Sn₅Sc₄Y [#123]; ML-r2SCAN; longitudinal sound velocity vL: 4.33 km/s
InAu₉Hf₂ [#123]; ML-r2SCAN; imaginary part of the interband dielectric function at 2 eV: 17.8
LuKTe₂O₈ [#60]; ML-HSE06; estimated band gap with SOC: 3.83 eV
Ca4GaP [P4/mmm]; ML-r2SCAN; B: 36 GPa